These calculated values have been blurred a little, so none is exact

Formula; Symmetry; Case; Functional; Result
α-Al2O3; -; Y_Al-Zn_Al complex; approximate HSE06; stabilization energy of the pair in Y_Al(+1) + Zn_Al(+1) → Y_Al–Zn_Al(+2) 0.04 eV
4H-SiC; P63mc; As on Si's site next to C on Si's site; approximate HSE06; neutral binding energy 0.16 eV